Estimates from a network trained on simulations for materials that may not exist (not first-principles results)

At the ML-r2SCAN level, Y2MgAg2 in C2/m shows an elastic stiffness constant C11 of 77 GPa. According to ML-r2SCAN, HfAl2Fe6Pt4 in P-3m1 has an absolute value of the spin polarization at E_F of 36 %.